## amorphous SiO2/HfO2 with an oxide layer of 75% Pr and 25% Pm
ML-r²SCAN results
remark: a learned potential made the glass; this method failed a lab check; the HfO2 is largely crystalline
threshold shift: -0.60 V